These calculated values have been blurred a little, so none is exact

Crystal  Space group  System  Method  Remark  Result
4H-SiC  -  F_i-Cl_C pair  approximate HSE06  -  transition level above valence band (+1/0) 2.87 eV
HfZrO4  Pc, monoclinic  Vac_O-W_Hf pair, chemically ordered alloy  approximate HSE06  -  transition level above valence band (+4/+3) 3.3 eV
wurtzite ZnO  -  Mo_i diffusion, 3+ charge state, unpaired electrons: 3  approximate r2SCAN  In r2SCAN a form with the displaced host atom further from the guest, or the host further rearranged, lies up to 0.2 eV below the lowest compact form  migration barrier (within the (0 0 1) plane) 1.16 eV
beta-Si3N4  P63/m  C on N's site next to a vacancy of N  approximate HSE06  -  binding energy (positive if they attract) (between neutral defects) 1.96 eV
alpha-Al2O3  -  H_i-F_O pair  approximate HSE06  -  binding energy (positive if they attract) (F_O(+1) + H_i(-1) → F_O–H_i(0)) 0.99 eV
zinc-blende InP  F-43m  Be on In's site next to a vacancy of P  approximate HSE06  -  binding energy (positive if they attract) (between neutral defects) 2.29 eV
diamond cubic Si  -  S_Si-Au_Si pair  approximate HSE06  -  binding energy (positive if they attract) (Au_Si(-1) + S_Si(+1) → Au_Si–S_Si(0)) 1.77 eV
2H-MoS2  P63/mmc, hexagonal  N_S  approximate HSE06  -  transition level above valence band (0/-1) 0.6 eV
monoclinic HfO2  -  Sr_Hf-Nb_Hf pair  approximate HSE06  -  transition level above valence band (-2/-3) 5.11 eV
wurtzite GaN  -  C_Ga-C_Ga pair  approximate HSE06  -  transition level below conduction band (+1/0) 0.45 eV
α-quartz SiO2  P3221  C on O's site next to interstitial Cu  approximate HSE06  -  binding energy (positive if they attract) (C_O(+1) + Cu_i(+1) → C_O–Cu_i(+2)) 0.68 eV
bromellite (BeO)  -  Vac_Be-B_Be pair  approximate HSE06  -  binding energy (positive if they attract) (B_Be(+1) + v_Be(-2) → B_Be–v_Be(-1)) 1.8 eV
cubic Sc2O3  Ia-3, cubic  Zr_Sc-Al_Sc pair  approximate HSE06  -  binding energy (positive if they attract) (Al_Sc(0) + Zr_Sc(0) → Al_Sc–Zr_Sc(0)) 0.1 eV
bulk 2H-WS2  -  As_i diffusion, 1- charge state  approximate r2SCAN  In r2SCAN a form with the displaced host atom further from the guest, or the host further rearranged, lies up to 0.3 eV below the lowest compact form  migration barrier (within the (0 0 1) plane) 0.81 eV
anatase TiO2  I41/amd, tetragonal  Vac_Ti-Nb_Ti pair  approximate HSE06  the host may rearrange around v_Ti(0)  binding energy (positive if they attract) (Fermi level at mid-gap) 0.28 eV
w-AlN  -  Si_Al-Hf_Al pair  approximate HSE06  -  binding energy (positive if they attract) (Hf_Al(0) + Si_Al(+1) → Hf_Al–Si_Al(+1)) -0.03 eV
cubic BN  -  Vac_N-Si_B pair  approximate HSE06  v_N can rearrange into a lower defect  binding energy (positive if they attract) (Fermi level at the conduction band's bottom) 7.22 eV
zincblende CdTe  F-43m, cubic  Vac_Cd-Vac_Cd pair  approximate HSE06  v_Cd–v_Cd can rearrange into a lower defect  binding energy (positive if they attract) (v_Cd(-2) + v_Cd(-1) → v_Cd–v_Cd(-3)) -0.2 eV
rutile SnO2  -  Ga_i diffusion, 3+ charge state  approximate HSE06  -  migration barrier (along [0 0 1]) 0.24 eV
rutile GeO2  -  Fe_i diffusion, 3+ charge state, unpaired electrons: 1  approximate r2SCAN  By the program's test, r2SCAN's top is a crossing of two electronic states, and not a smooth saddle; If the spin changes on the way, to 3 unpaired electrons, the barrier in r2SCAN in the smaller cell could be as low as 1.03 eV; If the spin changes on the way, to 5 unpaired electrons, the barrier in r2SCAN could be as low as 0.42 eV; In HSE06 the form with 5 unpaired electrons is 0.19 eV lower, and its own barrier is 0.32 eV  migration barrier (along [0 0 1]) 1.61 eV
β-Ga2O3  C2/m  Ca on Ga's site next to Zn on Ga's site  approximate HSE06  -  binding energy (positive if they attract) (Ca_Ga(-1) + Zn_Ga(0) → Ca_Ga–Zn_Ga(-1)) -0.1 eV
diamond-cubic Ge  Fd-3m  N on Ge's site next to Si on Ge's site  approximate HSE06  -  binding energy (positive if they attract) (between neutral defects) 0.45 eV
ZrSiO4  I41/amd  La on Zr's site next to P on Si's site  approximate HSE06  -  binding energy (positive if they attract) (La_Zr(0) + P_Si(+1) → La_Zr–P_Si(+1)) 0.1 eV
zincblende ZnTe  -  Fe_i diffusion, neutral charge state, unpaired electrons: 2  approximate r2SCAN  The search reached its limit of time before it had tried every likely hop, so a lower path is likelier than usual; By HSE06's final energies the form with 4 unpaired electrons is 0.06 eV lower, but its own barrier failed a test  migration barrier (in all three dimensions) 0.07 eV